orthorhombic ThSiC₂ (No. 19), Th vacancy (Va_Th) diffusion, path: the easiest
functional: ML-r2SCAN on a learned potential's paths
migration energy barrier: 2.22 eV

tetragonal Cs₃SrCl₅ (No. 140), (112) facet
functional: ML-r2SCAN+U
surface energy: 0.18 J/m^2